Estimates for ideal, clean interfaces

| formula | theory | remark | result |
|---|---|---|---|
| La(100) [Fm-3m] on top of Ir3Si4(100) [Pnma] | ML-estimated r2SCAN+rVV10 | - | separation work 3.22 J m⁻² |
| I41/amd MoB(001) on Fm-3m Ag(110) | ML-estimated r2SCAN+rVV10 | - | separation work 2.24 J m⁻² |
| I4mm BaSrTi2O6(110) [perovskite (100)] on Pmc21 InGaN2(100) [wurtzite (11-20)] | ML-estimated r2SCAN+rVV10 | - | separation work 2.68 J m⁻² |
| Zn(0001) [P63/mmc] on top of Sr4P2O(001) [I4/mmm] | ML-estimated r2SCAN+rVV10 | this method failed a lab check: work of separation | separation work 1.12 J m⁻² |
| TaP(001) [I41md] on top of BaSnO3(100) [Pm-3m] | ML-estimated r2SCAN+rVV10 | this method failed a lab check: work of separation | separation work 3.62 J m⁻² |
| CuPd(110) coating on Sn-terminated CaSnO3(010) | ML-estimated r2SCAN+rVV10 | this method failed a lab check: a work of adhesion's change between two substrates | ideal work of separation (W_sep) 1.74 J m⁻² |
| Im-3m V(110) on P63/mmc SrIn2P2(10-10) | ML-estimated r2SCAN+rVV10 | this method failed a lab check: work of separation | separation work 2.03 J m⁻² |
| CaF2(111) [Fm-3m] on top of RbF(100) [Fm-3m] | ML-estimated r2SCAN+rVV10 | - | separation work 0.26 J m⁻² |
| GeTe(11-20) [R3m] on top of BaBiO3(010) [C2/m] | ML-estimated r2SCAN+rVV10 | - | separation work 1.28 J m⁻² |
| Ti3SiC2(10-12) [P63/mmc] on top of Hf(10-11) [P63/mmc] | ML-estimated r2SCAN+rVV10 | - | separation work 4.09 J m⁻² |
| B6O(0001) [R-3m] on top of Ba3P2O8(0001) [R-3m] | ML-estimated r2SCAN+rVV10 | - | separation work 0.46 J m⁻² |
| Zr(0001) coating on V-terminated V2AlC(0001) | ML-estimated r2SCAN+rVV10 | this method has passed no lab check, and failed one on pairs that react | ideal work of separation (W_sep) 4.36 J m⁻² |